Estimates from a network trained on simulations for known or invented materials (not calculations)

We ran an ML model of a dielectric-dependent hybrid + SOC on a PbZrO$_{3}$/Ba$_{0.5}$Sr$_{0.5}$Zr$_{0.75}$Hf$_{0.25}$O$_{3}$ heterostructure, (001) orientation, at the in-plane lattice constant of Sr$_{0.5}$Pb$_{0.5}$SnO$_{3}$ (remark: this method failed a lab check) and found that its barrier height for electrons going from PbZrO$_{3}$ to Ba$_{0.5}$Sr$_{0.5}$Zr$_{0.75}$Hf$_{0.25}$O$_{3}$ is 0.96 eV. We ran an ML model of a dielectric-dependent hybrid + SOC on a β-Lu$_{2}$O$_{3}$/β-(Al$_{0.75}$Ga$_{0.25}$)$_{2}$O$_{3}$ heterostructure, (010) orientation, at the in-plane lattice constant of β-Al$_{0.5}$Ga$_{1.5}$O$_{3}$ (remark: this method failed a lab check) and found that its barrier height for electrons going from β-Lu$_{2}$O$_{3}$ to β-Al$_{1.5}$Ga$_{0.5}$O$_{3}$ is -0.10 eV. When a β-Al$_{1.25}$In$_{0.25}$Ga$_{0.5}$O$_{3}$/β-(Al$_{0.25}$Ga$_{0.75}$)$_{2}$O$_{3}$ heterostructure, (−201) orientation, at the in-plane lattice constant of β-AlIn$_{0.25}$Ga$_{0.75}$O$_{3}$ is calculated with an ML model of a dielectric-dependent hybrid + SOC (remark: this method failed a lab check), the barrier height for electrons going from β-Al$_{1.25}$In$_{0.25}$Ga$_{0.5}$O$_{3}$ to β-Al$_{0.5}$Ga$_{1.5}$O$_{3}$ is -0.44 eV. We ran an ML model of a dielectric-dependent hybrid + SOC on a Sr$_{0.5}$Pb$_{0.5}$HfO$_{3}$/PbSn$_{0.25}$Ti$_{0.75}$O$_{3}$ heterostructure, (001) orientation, at the in-plane lattice constant of KTaO$_{3}$ (remark: this method failed a lab check) and found that its barrier height for electrons going from Sr$_{0.5}$Pb$_{0.5}$HfO$_{3}$ to PbSn$_{0.25}$Ti$_{0.75}$O$_{3}$ is -1.25 eV. When a Sr$_{0.5}$Pb$_{0.5}$SnO$_{3}$/Ba$_{0.5}$Sr$_{0.5}$Zr$_{0.75}$Sn$_{0.25}$O$_{3}$ heterostructure, (001) orientation, at the in-plane lattice constant of La$_{0.5}$Bi$_{0.5}$In$_{0.5}$Y$_{0.5}$O$_{3}$ is calculated with an ML model of a dielectric-dependent hybrid + SOC (remark: this method failed a lab check), the barrier height for electrons going from Sr$_{0.5}$Pb$_{0.5}$SnO$_{3}$ to Ba$_{0.5}$Sr$_{0.5}$Zr$_{0.75}$Sn$_{0.25}$O$_{3}$ is 1.92 eV. We ran an ML model of a dielectric-dependent hybrid + SOC on a β-Al$_{0.75}$In$_{0.25}$GaO$_{3}$/β-(Al$_{0.375}$Ga$_{0.625}$)$_{2}$O$_{3}$ heterostructure, (010) orientation, at the in-plane lattice constant of β-AlGaO$_{3}$ (remark: this method failed a lab check) and found that its barrier height for electrons going from β-Al$_{0.75}$In$_{0.25}$GaO$_{3}$ to β-Al$_{0.75}$Ga$_{1.25}$O$_{3}$ is 0.34 eV. When Sr0.5Ca0.5TiO3/Sr0.5Ca0.5HfO3 on PrScO3(001) is calculated with an ML model of a dielectric-dependent hybrid + SOC (remark: this method failed a lab check), the barrier height for electrons going from Sr$_{0.5}$Ca$_{0.5}$TiO$_{3}$ to Sr$_{0.5}$Ca$_{0.5}$HfO$_{3}$ is 2.23 eV. When a NaTaO$_{3}$/LaAl$_{0.5}$Sc$_{0.5}$O$_{3}$ heterostructure, (001) orientation, at the in-plane lattice constant of SrTiO$_{3}$ is calculated with an ML model of a dielectric-dependent hybrid + SOC (remark: this method failed a lab check), the barrier height for electrons going from NaTaO$_{3}$ to LaAl$_{0.5}$Sc$_{0.5}$O$_{3}$ is 2.23 eV. We ran an ML model of a dielectric-dependent hybrid + SOC on a β-Al$_{0.5}$In$_{0.25}$Ga$_{1.25}$O$_{3}$/β-AlIn$_{0.5}$Ga$_{0.5}$O$_{3}$ heterostructure, (−201) orientation, at the in-plane lattice constant of β-Al$_{0.75}$Ga$_{1.25}$O$_{3}$ (remark: this method failed a lab check) and found that its barrier height for electrons going from β-Al$_{0.5}$In$_{0.25}$Ga$_{1.25}$O$_{3}$ to β-AlIn$_{0.5}$Ga$_{0.5}$O$_{3}$ is -0.02 eV. When a β-(Al$_{0.75}$Ga$_{0.25}$)$_{2}$O$_{3}$/β-Al$_{1.25}$In$_{0.25}$Ga$_{0.5}$O$_{3}$ heterostructure, (010) orientation, at the in-plane lattice constant of β-Ga$_{2}$O$_{3}$ is calculated with an ML model of a dielectric-dependent hybrid + SOC (remark: this method failed a lab check), the barrier height for electrons going from β-Al$_{1.5}$Ga$_{0.5}$O$_{3}$ to β-Al$_{1.25}$In$_{0.25}$Ga$_{0.5}$O$_{3}$ is -0.72 eV. We ran an ML model of a dielectric-dependent hybrid + SOC on Ba0.5Sr0.5TiO3/KNbO3 on AgSbO3(001) (remark: this method failed a lab check) and found that its barrier height for electrons going from Ba$_{0.5}$Sr$_{0.5}$TiO$_{3}$ to KNbO$_{3}$ is -0.64 eV. We ran an ML model of a dielectric-dependent hybrid + SOC on Y0.5Bi0.5ScO3/K0.5Na0.5SbO3 on KNbO3(001) (remark: this method failed a lab check) and found that its barrier height for electrons going from Y$_{0.5}$Bi$_{0.5}$ScO$_{3}$ to K$_{0.5}$Na$_{0.5}$SbO$_{3}$ is -3.39 eV. When a BaSnO$_{3}$/Ba$_{0.5}$Sr$_{0.5}$TiO$_{3}$ heterostructure, (001) orientation, at the in-plane lattice constant of Ba$_{0.5}$Sr$_{0.5}$TiO$_{3}$ is calculated with an ML model of a dielectric-dependent hybrid + SOC (remark: this method failed a lab check), the barrier height for electrons going from BaSnO$_{3}$ to Ba$_{0.5}$Sr$_{0.5}$TiO$_{3}$ is 0.53 eV. When Y0.5Bi0.5Ga0.25Lu0.75O3/La0.5Bi0.5ScO3 on SrTiO3(001) is calculated with an ML model of a dielectric-dependent hybrid + SOC (remark: this method failed a lab check), the barrier height for electrons going from Y$_{0.5}$Bi$_{0.5}$Ga$_{0.25}$Lu$_{0.75}$O$_{3}$ to La$_{0.5}$Bi$_{0.5}$ScO$_{3}$ is -0.64 eV. When a β-(Al$_{0.125}$Ga$_{0.875}$)$_{2}$O$_{3}$/β-Al$_{0.25}$In$_{0.5}$Ga$_{1.25}$O$_{3}$ heterostructure, (−201) orientation, at the in-plane lattice constant of β-Al$_{0.25}$Ga$_{1.75}$O$_{3}$ is calculated with an ML model of a dielectric-dependent hybrid + SOC (remark: this method failed a lab check), the barrier height for electrons going from β-Al$_{0.25}$Ga$_{1.75}$O$_{3}$ to β-Al$_{0.25}$In$_{0.5}$Ga$_{1.25}$O$_{3}$ is -0.27 eV. We ran an ML model of a dielectric-dependent hybrid + SOC on a PbTiO$_{3}$/LaAl$_{0.75}$Y$_{0.25}$O$_{3}$ heterostructure, (001) orientation, at the in-plane lattice constant of La$_{0.5}$Y$_{0.5}$Al$_{0.25}$Lu$_{0.75}$O$_{3}$ (remark: this method failed a lab check) and found that its barrier height for electrons going from PbTiO$_{3}$ to LaAl$_{0.75}$Y$_{0.25}$O$_{3}$ is 2.81 eV. We ran an ML model of a dielectric-dependent hybrid + SOC on a Ca$_{0.5}$Pb$_{0.5}$HfO$_{3}$/BaZrO$_{3}$ heterostructure, (001) orientation, at the in-plane lattice constant of BaSnO$_{3}$ (remark: this method failed a lab check) and found that its barrier height for electrons going from Ca$_{0.5}$Pb$_{0.5}$HfO$_{3}$ to BaZrO$_{3}$ is -0.49 eV. When a Ca$_{0.5}$Pb$_{0.5}$HfO$_{3}$/SrZr$_{0.5}$Hf$_{0.5}$O$_{3}$ heterostructure, (001) orientation, at the in-plane lattice constant of Ba$_{0.5}$Pb$_{0.5}$ZrO$_{3}$ is calculated with an ML model of a dielectric-dependent hybrid + SOC (remark: this method failed a lab check), the barrier height for electrons going from Ca$_{0.5}$Pb$_{0.5}$HfO$_{3}$ to SrZr$_{0.5}$Hf$_{0.5}$O$_{3}$ is 0.35 eV. When a Ba$_{0.5}$Sr$_{0.5}$TiO$_{3}$/NaSbO$_{3}$ heterostructure, (001) orientation, at the in-plane lattice constant of Ba$_{0.5}$Sr$_{0.5}$TiO$_{3}$ is calculated with an ML model of a dielectric-dependent hybrid + SOC (remark: this method failed a lab check), the barrier height for electrons going from Ba$_{0.5}$Sr$_{0.5}$TiO$_{3}$ to NaSbO$_{3}$ is -1.23 eV. We ran an ML model of a dielectric-dependent hybrid + SOC on a KTaO$_{3}$/LaScO$_{3}$ heterostructure, (001) orientation, at the in-plane lattice constant of SrZrO$_{3}$ (remark: this method failed a lab check) and found that its barrier height for electrons going from KTaO$_{3}$ to LaScO$_{3}$ is 2.43 eV. When a La$_{0.5}$Bi$_{0.5}$InO$_{3}$/AgTa$_{0.25}$Sb$_{0.75}$O$_{3}$ heterostructure, (001) orientation, at the in-plane lattice constant of LaAl$_{0.25}$Sc$_{0.75}$O$_{3}$ is calculated with an ML model of a dielectric-dependent hybrid + SOC (remark: this method failed a lab check), the barrier height for electrons going from La$_{0.5}$Bi$_{0.5}$InO$_{3}$ to AgTa$_{0.25}$Sb$_{0.75}$O$_{3}$ is -2.15 eV. When LaAl0.75Sc0.25O3/NaTa0.75Nb0.25O3 on NaTa0.75Nb0.25O3(001) is calculated with an ML model of a dielectric-dependent hybrid + SOC (remark: this method failed a lab check), the barrier height for electrons going from LaAl$_{0.75}$Sc$_{0.25}$O$_{3}$ to NaTa$_{0.75}$Nb$_{0.25}$O$_{3}$ is -2.14 eV. When a PbZr$_{0.75}$Ti$_{0.25}$O$_{3}$/AgSbO$_{3}$ heterostructure, (001) orientation, at the in-plane lattice constant of PbSnO$_{3}$ is calculated with an ML model of a dielectric-dependent hybrid + SOC (remark: this method failed a lab check), the barrier height for electrons going from PbZr$_{0.75}$Ti$_{0.25}$O$_{3}$ to AgSbO$_{3}$ is -2.52 eV. When BiScO3/PbHfO3 on NdAlO3(001) is calculated with an ML model of a dielectric-dependent hybrid + SOC (remark: this method failed a lab check), the barrier height for electrons going from BiScO$_{3}$ to PbHfO$_{3}$ is -0.55 eV.